Estimated by a model fitted to DFT

## rutile TiO2 [P42/mnm, no. 136], vacancy-mediated P diffusion on the Ti sublattice, q=-3
surrogate HSE06 results
migration barrier: 1.93 eV

## diamond-cubic Ge, Te on a lattice site neighboring a C interstitial
estimated HSE06 results
binding energy of the complex (energy released on pairing) for Te(Ge)²⁺ + C(i)⁰ ⇌ (Te(Ge)–C(i))²⁺: 0.46 eV

## zinc-blende ZnTe [F-43m, no. 216], Br interstitial migration, q=-1
surrogate r2SCAN results
migration barrier: 0.92 eV

## ordered Hf0.5Zr0.5O2 [Pc, no. 7], Ga replacing Zr neighboring a Co interstitial, compositionally ordered alloy
ML-predicted HSE06 results
remark: shallow levels aren't counted
trap depth Ec − Et (2+/3+): 4.66 eV

## fluorite CaF2, Sn replacing Ca neighboring an O interstitial
estimated HSE06 results
binding energy of the complex (energy released on pairing) for Sn(Ca)²⁺ + O(i)⁰ ⇌ (Sn(Ca)–O(i))²⁺: 0.23 eV

## wurtzite AlN [P63mc, no. 186], Co interstitial neighboring a Ni interstitial
ML-predicted HSE06 results
binding energy of the complex (energy released on pairing) for Co(i)⁻ + Ni(i)⁰ ⇌ (Co(i)–Ni(i))⁻: 0.72 eV

## diamond cubic Si [Fd-3m], interstitial Co next to interstitial Mn
surrogate HSE06 results
remark: shallow levels aren't counted
trap level Et − Ev (0/+): 0.81 eV

## monoclinic HfO2 [P21/c], vacancy of Hf next to interstitial O
ML-HSE06 results
binding energy of the complex (energy released on pairing) for V(Hf)⁰ + O(i)⁺ ⇌ (V(Hf)–O(i))⁺: 2.09 eV

## C [Fd-3m], Se migration by the interstitial mechanism, diamond-cubic, charge -2
ML-predicted r2SCAN results
migration barrier: 5.67 eV

## β-Ga2O3 [C2/m, no. 12], N replacing O neighboring an O self-interstitial
surrogate HSE06 results
binding energy of the complex (energy released on pairing) for N(O)⁻ + O(i)²⁻ ⇌ (N(O)–O(i))³⁻: -0.59 eV

## rutile GeO2 [P42/mnm, no. 136], Mn interstitial migration, q=+3
ML-estimated HSE06 results
migration barrier: 0.88 eV

## alpha-quartz SiO2 [P3221, no. 154], Ca replacing Si neighboring Zn replacing Si
ML-predicted HSE06 results
remark: shallow levels aren't counted
acceptor ionization energy (-/0): 2.58 eV

## cubic BAs [F-43m], Nb on B's site next to Si on As's site
estimated HSE06 results
binding energy of the complex (energy released on pairing) for Fermi level at the conduction band minimum: 0.14 eV

## tetragonal SrTiO3, N replacing O neighboring P replacing O
surrogate HSE06 results
binding energy of the complex (energy released on pairing) for N(O)⁻ + P(O)⁻ ⇌ (N(O)–P(O))²⁻: -0.05 eV

## hafnon (HfSiO4), As replacing Hf neighboring Br replacing O
ML-estimated HSE06 results
binding energy of the complex (energy released on pairing) for As(Hf)⁻ + Br(O)⁺ ⇌ (As(Hf)–Br(O))⁰: 1.32 eV

## 2H-WS2, Se replacing S neighboring a W vacancy
ML-predicted HSE06 results
remark: shallow levels aren't counted
acceptor ionization energy (-/0): 0.26 eV

## zinc-blende InP [F-43m, no. 216], F replacing P neighboring Se replacing P
ML-estimated HSE06 results
remark: shallow levels aren't counted
trap level Et − Ev (+/3+): 0.53 eV

## zinc-blende ZnSe, Mn interstitial neighboring a Se self-interstitial
ML-predicted HSE06 results
binding energy of the complex (energy released on pairing) for neutral defects: 0.54 eV

## corundum (Al2O3), Li interstitial neighboring an O self-interstitial
ML-estimated HSE06 results
binding energy of the complex (energy released on pairing) for Fermi level at the conduction band minimum: 0.62 eV

## wurtzite ZnO [P63mc, no. 186], Ag interstitial migration, q=+2
estimated r2SCAN results
migration barrier: 0.55 eV

## wurtzite BeO, Zn replacing Be neighboring a Cr interstitial
ML-predicted HSE06 results
binding energy of the complex (energy released on pairing) for Zn(Be)²⁻ + Cr(i)²⁻ ⇌ (Zn(Be)–Cr(i))⁴⁻: -0.19 eV

## sinoite (Si2N2O), La replacing Si neighboring Y replacing Si
ML-HSE06 results
binding energy of the complex (energy released on pairing) for Fermi level in the middle of the gap: -0.37 eV

## 3C-SiC [F-43m, no. 216], vacancy-mediated Nb diffusion on the Si sublattice, q=+4
ML-r2SCAN results
migration barrier: 5.15 eV

## In2O3 [Ia-3], Sr migration by the vacancy mechanism, bixbyite, on In's site, paired with a vacancy of In, charge -4
ML-estimated r2SCAN results
migration barrier: 2.3 eV